Rough figures, taken from calculations and perturbed at random

Within approximate HSE06, the Cu interstitial as a nearest neighbour of La occupying one Al site in α-Al2O3 is found to have a binding energy (attraction positive) for La_Al(0) + Cu_i(+3) → La_Al–Cu_i(+3) of 0 eV. One O atom in place of a host N atom and As at a site normally held by N on neighbouring sites in wurtzite GaN was studied in approximate HSE06, where its stabilization energy of the pair in As_N(0) + O_N(+1) → As_N–O_N(+1) equals 0.19 eV. Al substituting for Zr paired with Y at a Zr site in monoclinic ZrO2 (space group P21/c) was studied in approximate HSE06, where its complex binding energy for total charge -2 equals -0.27 eV. P on the Si site paired with P replacing a Si atom in 3C-SiC (space group F-43m) was studied in approximate HSE06, where its binding energy for all-neutral constituents equals -0.35 eV. The Si_Hf-F_i complex in monoclinic HfO2 was studied in approximate HSE06 (remark: Si_Hf–F_i(+2) can rearrange into a lower defect; Si_Hf–F_i can rearrange into a lower defect; the host may rearrange around Si_Hf–F_i(+2); F_i(+1) can rearrange into a lower defect; F_i can rearrange into a lower defect), where its binding energy of the pair in charge state +2 equals 0.46 eV. Within approximate HSE06, the nearest-neighbour configuration of a single Zn atom replacing Ga and a single Zr atom replacing Ga in β-Ga2O3 is found to have a binding energy at E_F = the host's own trapped hole's level of -0.21 eV. One S atom in place of a host Si atom and the Si monovacancy side by side in diamond cubic Si was studied in approximate HSE06, where its pair binding energy (S_Si(+1) + v_Si(0) → S_Si–v_Si(+1)) equals 2.89 eV. W on In's site next to interstitial H in InGaZnO4 (space group P2/m) (an ordered alloy) was studied in approximate HSE06, where its energy gain upon W_In(+1) + H_i(+1) → W_In–H_i(+2) equals -0.35 eV. Sn on Zn's site next to a vacancy of Zn in wurtzite ZnO was studied in approximate HSE06, where its neutral-state association energy equals 5.5 eV. Within approximate HSE06, the nearest-neighbour configuration of a single S atom replacing N and Ge at a site normally held by Al in w-AlN is found to have a binding energy (positive if they attract) (Ge_Al(-1) + S_N(0) + e⁻ → Ge_Al–S_N(-2)) of 1.27 eV.